Y6Ag5Ge [No. 65], V_Ag migration, path: the easiest by ML-r2SCAN on a learned potential's paths => E_mig 0.85 eV